According to ML-HSEsol, GaGe3Na9O12 (P1) has a predicted bandgap of 4.70 eV. According to ML-HSE06, Ac3InSe6 (Cmc21) has a predicted bandgap of 2.49 eV.